Surrogate-model predictions

Q: What does ML-predicted r²SCAN+rVV10 give for the TaP (103)/NiSi₂ (110) interface?
A: The work of separation is 1.77 J/m².

Q: What does ML-predicted r²SCAN+rVV10 give for the WC (101̄0)/YSe (100) interface?
A: The work of separation is 2.64 J/m².

Q: What does ML-predicted r²SCAN+rVV10 give for the Cr₃C (010)/Zr₂InN (0001) interface?
A: The work of separation is 4.92 J/m².

Task: estimate the ML-predicted r²SCAN+rVV10 result for the Nb₂Se (100)/Ge₃N₄ (101̄0) interface (remark: this method failed a lab check: work of separation).
Answer: work of separation 2.06 J/m²

Q: What does ML-predicted r²SCAN+rVV10 give for NiAl(110) on In2O3(01−12) (corundum structure) (remark: this method failed a lab check: a work of adhesion's change between two substrates)?
A: The work of separation is 2.03 J/m².

Q: What does ML-predicted r²SCAN+rVV10 give for Os (0001) on top of Al-terminated V₂AlC (0001) (remark: this method has passed no lab check, and failed one on pairs that react)?
A: The work of separation is 4.65 J/m².

Q: What does ML-predicted r²SCAN+rVV10 give for I41/a AgTcO4(112) on P-3m1 CaI2(0001)?
A: The work of separation is 0.22 J/m².

Q: What does ML-predicted r²SCAN+rVV10 give for the Ti₆O (0001)/SiO₂ (101) (P4₁2₁2) interface (remark: this method failed a lab check: work of separation)?
A: The work of separation is 3.35 J/m².

Q: What does ML-predicted r²SCAN+rVV10 give for Pm-3m VIr3(100) on Fd-3m LaRu2(111)?
A: The work of separation is 3.65 J/m².

Task: estimate the ML-predicted r²SCAN+rVV10 result for R-3c Zr3O(0001) on P3121 AlPO4(0001) (remark: this method failed a lab check: work of separation).
Answer: work of separation 2.45 J/m²

Task: estimate the ML-predicted r²SCAN+rVV10 result for the LiGa (111)/CuCl (100) interface (remark: this method failed a lab check: work of separation).
Answer: work of separation 1.22 J/m²

Q: What does ML-predicted r²SCAN+rVV10 give for the WC (101̄0)/InAs (100) interface (remark: this method failed a lab check: work of separation)?
A: The work of separation is 2.17 J/m².

Task: estimate the ML-predicted r²SCAN+rVV10 result for the LaCuOS (001)/t-HfO₂ (001) interface.
Answer: work of separation 0.82 J/m²

Q: What does ML-predicted r²SCAN+rVV10 give for the Fe₃Si (110)/CaZrO₃ (100) interface (remark: this method failed a lab check: work of separation)?
A: The work of separation is 1.92 J/m².

Q: What does ML-predicted r²SCAN+rVV10 give for the LaCd (111)/K₂PtS₂ (001) interface (remark: this method failed a lab check: work of separation)?
A: The work of separation is 0.89 J/m².

Task: estimate the ML-predicted r²SCAN+rVV10 result for the TiSe₂ (0001)/HfW₂ (111) interface.
Answer: work of separation 2.56 J/m²